ML estimates (not simulated directly):

When 1L-α-In₂Se₃ (octahedral indium down)/PdBi₂ is calculated with ML-r2SCAN+rVV10 with HSE06 band edges (remark: this method failed a lab check), the n-SBH is -0.5 eV.
When a neutral carbon vacancy in Ti₅TaC₃ (titanium tantalum carbide) (space group #12) (C-rich chemical potentials) is calculated with ML-DFT-r2SCAN, the formation enthalpy is 3.0 eV.
When the junction between PbSnₓTi₁₋ₓO₃ (x = 0.5) and potassium niobate, coherently strained to (001)-oriented LaInO₃ is calculated with an ML model of a dielectric-dependent hybrid with spin–orbit coupling (remark: this method failed a lab check), the ΔE_c (KNbO₃ relative to PbSn₀.₅Ti₀.₅O₃) is -0.9 eV.
When the (100) facet of Al₂ZnSe₂S₂ (space group #5) (from the bulk band edges) is calculated with ML-DFT-r2SCAN, the IP is 7.3 eV.
We ran ML-DFT-HSE06 on WSb₆O₁₂ (space group #148) and found that its estimated energy band gap is 3.4 eV.
When the (10-1) facet of ordered Hf₀.₅Ti₀.₅O₂ (space group #13) (from the bulk band edges) is calculated with ML-DFT-HSE06, the IP is 7.8 eV.
We ran ML-DFT-HSE06 on Si₂SnTe₂Se₄ (space group #82) and found that its formation energy per atom is -0.4 eV per atom.
When bilayer NbOBr2 is calculated with ML-r2SCAN+rVV10 (remark: this method failed a lab check), the work of separation W_sep is 0.23 J m⁻².